InxAl1−xAs (x = 0.3125)/In0.5Ga0.5As0.25P0.75, strained to GaSb (001)
functional: ML-HSE06 + SOC
remark: this method failed a lab check
hole barrier from the first layer into the second: -0.14 eV

Ge/InxAl1−xP (x = 0.25), strained to GaP (001)
functional: ML-HSE06 + SOC
remark: this method failed a lab check
hole barrier from the first layer into the second: 1.62 eV